These calculated values have been blurred a little, so none is exact

When a nearest-neighbor C_N–Gaᵢ pair in GaN is calculated with approximate HSE06, the binding energy (positive if they attract) (C_N(-1) + Ga_i(+1) → C_N–Ga_i(0)) is 1.67 eV.